Surrogate-model predictions

film of TaNi3(010) on Cu(111) by ML-predicted r2SCAN+rVV10 => work of separation W_sep 3.84 J m⁻²
film of ZrNi3(0001) on AgI(111)B by ML-predicted r2SCAN+rVV10 (remark: this method failed a lab check: work of separation) => work of separation W_sep 1.61 J m⁻²
film of HfW2(100) on MgAg(100) by ML-predicted r2SCAN+rVV10 => work of separation W_sep 3.34 J m⁻²
film of monoclinic Al2O3(100) on SiSe2(010) by ML-predicted r2SCAN+rVV10 => work of separation W_sep 0.28 J m⁻²
film of Pd13Te3(111) on HoTl(111) by ML-predicted r2SCAN+rVV10 => work of separation W_sep 3.69 J m⁻²
film of V3S(110) on CdTe(110) by ML-predicted r2SCAN+rVV10 (remark: this method failed a lab check: work of separation) => work of separation W_sep 1.09 J m⁻²
film of NbSe2(0001) on RbHoS2(10-14) by ML-predicted r2SCAN+rVV10 (remark: this method failed a lab check: work of separation) => work of separation W_sep 0.37 J m⁻²
Cmcm HfSi2(010) on Fm-3m NaBr(100) by ML-predicted r2SCAN+rVV10 (remark: this method failed a lab check: work of separation) => work of separation W_sep 0.46 J m⁻²